Provenance: each value below was estimated by a machine-learned model emulating the named method, and none was calculated or measured. Some random noise has been added.

Checked the ML-r²SCAN+rVV10 work of separation (relaxed separated slabs minus the joined interface, per unit area, with the impurity on its preferred side) for Pb(111)/rock salt-type MgO(110) with F at 4.0 atoms per nm² between film and substrate (remark: this method failed a lab check: a work of adhesion's change between two substrates) and got about 2.06 J/m^2.
Checked the ML-r²SCAN+rVV10 relaxed work of separation for Cu(111) on Ga₂O₃(010) (β-gallia type) with S at 8.0 atoms per nm² where the two meet (remark: this method failed a lab check: a work of adhesion's change between two substrates) and got 0.6 J/m^2.
According to ML-r²SCAN, the work of adhesion (energy per area to part the interface into relaxed surfaces, leaving the impurity where the energy is lower) for Ag(001) on rutile-type IrO₂(101) with 8.2e14 P atoms per square centimetre where the two meet (remark: not checked against measurements) equals 0.9 J/m^2.
Method: ML-r²SCAN; property: work of separation (relaxed, with the impurity staying on whichever surface gives the lower energy); structure: Ir(001) bonded to rhenium trioxide-type ReO₃(110) with 11.0 atoms of H per square nanometre in between (remark: not checked against measurements); value: 0.2 J/m^2.
In the ML-r²SCAN+rVV10 description of Sn(100) bonded to Fe2P-type Pd₂Si(101̄1) with O at 0.86 monolayer coverage in between (remark: this method has passed no lab check, and failed one on pairs that react), the work of separation (relaxed separated slabs minus the joined interface, per unit area, with the impurity on its preferred side) is 1.5 J/m^2.
This section concerns Mo(110) on zircon-type ScPO₄(100) with an amount of Zr equivalent to 0.18 ML where the two meet (remark: not checked against measurements), whose interfacial work of separation (both surfaces relaxed, impurity retained by the one that binds it more strongly) in ML-r²SCAN is about 0.7 J/m^2.
Property: work of separation (relaxed, with the impurity staying on whichever surface gives the lower energy); system: the Ta(110)/M′-fergusonite-type YTaO₄(010) interface with F at an areal density of 12.1 nm^-2 (remark: not checked against measurements); ML-r²SCAN value: 0.0 J/m^2.
Based on ML-r²SCAN, the relaxed separation work for the Rh(001)/B-ended aluminium diboride-type NbB₂(0001) boundary decorated with a sheet density of 5.2e14 Cl atoms per cm² (remark: not checked against measurements) is estimated at 1.1 J/m^2.
The value we adopt for the ML-r²SCAN relaxed work of separation (impurity left on the energetically preferred surface) of the Pt(001)/rock salt-type MgO(110) interface after the addition of 4.7 atoms of H per square nanometre (remark: not checked against measurements) is 1.6 J/m^2.
In the ML-r²SCAN+rVV10 description of Ir(111) on wurtzite-type GaN(101̄0) with Mn at 0.56 monolayer coverage between them (remark: this method failed its lab check), the relaxed work of separation is 3.1 J/m^2.
